# Approximate values from a learned model for possibly hypothetical materials

* Sr2Zn(BO3)2 in Fmm2: ML-r²SCAN+U shifted to the HSE06 gap birefringence value (Δn) at λ = 589 nm 0.049
* CuTlYbCl6 in P-31c: ML-r²SCAN+rVV10 shifted to the HSE06 gap birefringence value (Δn) at λ = 589 nm 0.32
* Sc2OS2 in P-1: ML-r²SCAN+rVV10 shifted to the HSE06 gap birefringence value (Δn) at λ = 589 nm 0.168
* Ni37Ir2O40 in P-1: ML-r²SCAN+U shifted to the HSE06 gap birefringence value (Δn) at λ = 589 nm 0.062
* BiAl2FeO6 in Cmce: ML-r²SCAN shifted to the HSE06 gap birefringence value (Δn) at λ = 589 nm 0.085
* C9H8O4S in P63/m: ML-r²SCAN+rVV10 shifted to the HSE06 gap birefringence value (Δn) at λ = 589 nm 0.41
* AgPuBr5 in C2/c: ML-r²SCAN+rVV10 shifted to the HSE06 gap birefringence value (Δn) at λ = 589 nm 0.55
* RbTlAu2Se2 in Amm2: ML-r²SCAN+rVV10 shifted to the HSE06 gap birefringence value (Δn) at λ = 589 nm 0.61
* Pb3Se2Cl2 in C2/m: ML-r²SCAN+rVV10 shifted to the HSE06 gap birefringence value (Δn) at λ = 589 nm 0.78
* CaPb2S3 in Immm: ML-r²SCAN shifted to the HSE06 gap with spin–orbit coupling birefringence value (Δn) at λ = 589 nm 0.56
* NaBC6H3F5 in P3m1: ML-r²SCAN shifted to the HSE06 gap with spin–orbit coupling birefringence value (Δn) at λ = 589 nm 0.35
* Rb14MnAg7Sb2As7S32 in P-1: ML-r²SCAN+rVV10 shifted to the HSE06 gap birefringence value (Δn) at λ = 589 nm 0.184